Surrogate-model predictions

Pt(111) on Mo-ended SrMoO3(001) (cubic perovskite structure) was studied in ML-predicted r2SCAN+rVV10 (remark: this method has passed no lab check, and failed one on pairs that react), where its work of separation equals 2.43 J m-2. R-3m HgIn(01-12) on Fm-3m TiN(100) was studied in ML-predicted r2SCAN+rVV10, where its work of separation equals 1.06 J m-2. Within ML-predicted r2SCAN+rVV10, Cmc21 Mg2PN3(100) on F-43m CdSe(110) is found to have a work of separation of 0.6 J m-2. Within ML-predicted r2SCAN+rVV10, a cubic LuMg(100)/trigonal Ag2BaS2(0001) junction (remark: this method failed a lab check: work of separation) is found to have a work of separation of 2.82 J m-2. a L10 NbIr(110)/cubic TiW(100) [bcc (100)] junction was studied in ML-predicted r2SCAN+rVV10, where its work of separation equals 4.81 J m-2. a fcc Au(111)/hexagonal Tc(0001) junction was studied in ML-predicted r2SCAN+rVV10, where its work of separation equals 3.28 J m-2. a fcc Ag(111)/CsCl-type SmRh(111) junction was studied in ML-predicted r2SCAN+rVV10, where its work of separation equals 2.41 J m-2. Within ML-predicted r2SCAN+rVV10, a SnSe(010) (Cmcm)/cubic ZnS(100) junction is found to have a work of separation of 0.48 J m-2. an orthorhombic Pd2B(010)/tetragonal Ni3P(100) junction was studied in ML-predicted r2SCAN+rVV10, where its work of separation equals 3.08 J m-2. a pyrite-type PdSb2(111)/tetragonal TiSb2(112) junction was studied in ML-predicted r2SCAN+rVV10, where its work of separation equals 1.74 J m-2. Within ML-predicted r2SCAN+rVV10, an orthorhombic ZrGe2(010)/tetragonal NiSi3P4(100) junction (remark: this method failed a lab check: work of separation) is found to have a work of separation of 2.31 J m-2. Within ML-predicted r2SCAN+rVV10, I4/mmm SrGa4(101) on P63/mcm Ti5Si3(10-10) is found to have a work of separation of 3.04 J m-2. P63/mmc PdTe(10-10) on P2/c NiWO4(120) was studied in ML-predicted r2SCAN+rVV10 (remark: this method failed a lab check: work of separation), where its work of separation equals 0.49 J m-2. Within ML-predicted r2SCAN+rVV10, a fcc Cu(111)/tetragonal Cu2CdSiTe4(001) junction (remark: this method failed a lab check: work of separation) is found to have a work of separation of 1.16 J m-2. Within ML-predicted r2SCAN+rVV10, a film of Na(110) on V-terminated V3Si(111) (A15 type) (remark: this method has passed no lab check, and failed one on pairs that react) is found to have a work of separation of 1.3 J m-2. Within ML-predicted r2SCAN+rVV10, a bcc V(100)/fcc Pd(110) junction is found to have a work of separation of 5.02 J m-2. Within ML-predicted r2SCAN+rVV10, an orthorhombic ZrPtGe(100)/TiO2(112) (I4_1/amd) junction (remark: this method failed a lab check: work of separation) is found to have a work of separation of 2.43 J m-2. an orthorhombic PtSi(100)/rhombohedral NaErS2(10-11) junction was studied in ML-predicted r2SCAN+rVV10 (remark: this method failed a lab check: work of separation), where its work of separation equals 1.11 J m-2. Within ML-predicted r2SCAN+rVV10, an orthorhombic RuAs2(010)/trigonal La2O3(0001) junction is found to have a work of separation of 0.67 J m-2. Within ML-predicted r2SCAN+rVV10, a cubic CaS(100)/tetragonal MgF2(100) junction is found to have a work of separation of 0.41 J m-2. a cubic HfPdSn(110)/xenotime TbPO4(100) junction was studied in ML-predicted r2SCAN+rVV10, where its work of separation equals 1.63 J m-2. Within ML-predicted r2SCAN+rVV10, a L21 Co2FeAl(100)/cubic LuPd(110) junction is found to have a work of separation of 3.28 J m-2. a bcc Cr(110)/orthorhombic SnS(100) junction was studied in ML-predicted r2SCAN+rVV10 (remark: this method failed a lab check: work of separation), where its work of separation equals 2.12 J m-2. Within ML-predicted r2SCAN+rVV10, a bcc W(110)/monoclinic ZnAs2(100) junction (remark: this method failed a lab check: work of separation) is found to have a work of separation of 2.07 J m-2.